| Crystal | Space group | Functional | Piezoelectric stress coefficient e33 maximized over crystal orientation [C/m2] |
|---|---|---|---|
| La3(TeO6)(BO3) | P6_3, No. 173 | ML-r²SCAN | 0.21 |